Machine-learning estimates, not calculations

When I diffusing interstitially in zircon-type hafnium silicate (q = +3) is calculated with ML-predicted hybrid DFT (HSE06), the migration barrier is 1.42 eV. We ran ML-estimated DFT (r2SCAN) on Ag diffusing interstitially in α-quartz silica (q = +2) and found that its migration barrier is 0.17 eV. We ran ML-predicted DFT (r2SCAN) on Ge diffusing interstitially in orthorhombic yttrium fluoride (q = -2) and found that its migration barrier is 0.94 eV. We ran ML-estimated DFT (r2SCAN) on vanadium diffusing interstitially in hexagonal lanthanum oxide (q = +1) and found that its migration barrier is 1.34 eV. We ran ML-DFT (r2SCAN) on vacancy-assisted diffusion of substitutional Cd on Ga sites in zinc-blende gallium arsenide (q = -4) and found that its migration barrier is 2.05 eV. We ran ML-DFT (r2SCAN) on vacancy-assisted diffusion of substitutional Fe on Zr sites in monoclinic zirconia (q = 0) and found that its migration barrier is 2.89 eV. When Sn migration by the interstitial mechanism in WSe2 [P63/mmc] (bulk 2H, charge +2) is calculated with ML-DFT (r2SCAN), the migration barrier is 1.46 eV. When Hf diffusing interstitially in bixbyite yttrium oxide (q = +2) is calculated with estimated DFT (r2SCAN), the migration barrier is 2.01 eV. When Zr diffusing interstitially in zinc-blende indium phosphide (q = +1) is calculated with ML-hybrid DFT (HSE06), the migration barrier is 1.58 eV. When vacancy-assisted diffusion of substitutional O on Ru sites in hcp ruthenium is calculated with surrogate DFT (r2SCAN), the migration barrier is 1.53 eV. When Si diffusing interstitially in bulk 2H-tungsten disulfide (q = -2) is calculated with surrogate DFT (r2SCAN), the migration barrier is 1.23 eV. When vacancy-assisted diffusion of substitutional Sn on Zn sites in zinc-blende ZnS (q = -2) is calculated with ML-estimated DFT (r2SCAN), the migration barrier is 1.58 eV. When Sb migration by the vacancy mechanism in BeO [P63mc] (wurtzite, on Be's site, paired with a vacancy of Be, charge -1) is calculated with ML-predicted hybrid DFT (HSE06), the migration barrier is 3.37 eV. We ran ML-predicted DFT (r2SCAN) on vacancy-assisted diffusion of substitutional Ta on Ti sites in rutile titanium dioxide (q = -3) and found that its migration barrier is 2.42 eV. We ran surrogate DFT (r2SCAN) on Ca diffusing interstitially in rhombohedral lanthanum aluminate (q = +2) and found that its migration barrier is 1.49 eV. When Si migration by the interstitial mechanism in GaN [P63mc] (wurtzite, charge 0) is calculated with surrogate DFT (r2SCAN), the migration barrier is 1.34 eV. When Ta diffusing interstitially in 3C-silicon carbide (q = +3) is calculated with ML-hybrid DFT (HSE06), the migration barrier is 2.11 eV. We ran estimated DFT (r2SCAN) on vacancy-assisted diffusion of substitutional Cl on N sites in WC-type tantalum nitride and found that its migration barrier is 4.55 eV. We ran estimated DFT (r2SCAN) on Sb diffusing interstitially in rhombohedral yttrium oxyfluoride (q = -1) and found that its migration barrier is 1.14 eV. When Br diffusing interstitially in rutile germanium dioxide (q = +1) is calculated with surrogate DFT (r2SCAN), the migration barrier is 0.62 eV. We ran ML-estimated hybrid DFT (HSE06) on Mo diffusing interstitially in wurtzite zinc oxide (q = +3) and found that its migration barrier is 1.33 eV. When Mo migration by the interstitial mechanism in Al2O3 [C2/m] (θ-phase, charge +3) is calculated with surrogate hybrid DFT (HSE06), the migration barrier is 1.62 eV. We ran ML-predicted DFT (r2SCAN) on N migration by the interstitial mechanism in LiTaO3 [R3c] (rhombohedral, charge -1) and found that its migration barrier is 0.94 eV. We ran ML-DFT (r2SCAN) on Hf diffusing interstitially in fluorite-type calcium fluoride (q = +2) and found that its migration barrier is 2.15 eV. We ran ML-hybrid DFT (HSE06) on Mn diffusing interstitially in zinc-blende boron arsenide (q = +2) and found that its migration barrier is 1.85 eV. When Ba migration by the vacancy mechanism in Si [Fd-3m] (diamond-cubic, on Si's site, paired with a vacancy of Si, charge +2) is calculated with surrogate DFT (r2SCAN), the migration barrier is 2.36 eV. We ran ML-estimated DFT (r2SCAN) on W diffusing interstitially in polar orthorhombic hafnium oxide (q = +3) and found that its migration barrier is 2.93 eV. When vacancy-assisted diffusion of substitutional Br on O sites in bixbyite scandium oxide (q = +1) is calculated with estimated DFT (r2SCAN), the migration barrier is 2.76 eV. When As diffusing interstitially in zinc-blende gallium phosphide (q = +1) is calculated with ML-predicted hybrid DFT (HSE06), the migration barrier is 0.77 eV. When Ag migration by the interstitial mechanism in AlN [P63mc] (wurtzite, charge 0) is calculated with ML-hybrid DFT (HSE06), the migration barrier is 0.63 eV. We ran ML-DFT (r2SCAN) on Ta diffusing interstitially in bulk 2H-molybdenum disulfide (q = 0) and found that its migration barrier is 1.57 eV.